ML estimates for real and hypothetical materials

ML-DFT-r2SCAN gives CuPtHf in I4mm a longitudinal sound speed of 4.29 km/s. ML-DFT-r2SCAN predicts that ZrNiRh5 in R-3m has a longitudinal sound speed of 5.84 km/s. ML-DFT-r2SCAN gives CuMnYSi$_2$ in I$\bar{4}$m2 a longitudinal sound speed of 6.30 km/s. ML-DFT-r2SCAN predicts that GaPd$_2$Y in Cmc2$_1$ has a longitudinal sound speed of 4.39 km/s. ML-DFT-r2SCAN predicts that GaAlPt$_6$ in P4/mmm has a longitudinal sound speed of 4.53 km/s. ML-DFT-r2SCAN predicts that MgNa$_3$As in P$\bar{3}$m1 has a longitudinal sound speed of 3.80 km/s. ML-DFT-r2SCAN predicts that Fe8Al3 in C2/m has a longitudinal sound speed of 6.00 km/s. ML-r²SCAN+rVV10 gives InSn$_2$S in P4mm a longitudinal sound speed of 3.38 km/s.